{"formula": "bismuth orthogermanate", "sg": "I-43d", "case": "Tb-for-Bi substitution (Tb_Bi)", "xc": "ML-DD-RSH-CAM", "remark": "further charges may be stable; 4f levels left out", "donor level (+1/0) above Ev [eV]": 1.22}
{"formula": "calcium thiosilicate", "sg": "Pnma", "case": "S antisite on the Si site (S_Si)", "xc": "ML-r2SCAN with HSE06 band edges", "remark": "further charges may be stable", "donor level (+1/0) above Ev [eV]": 1.29}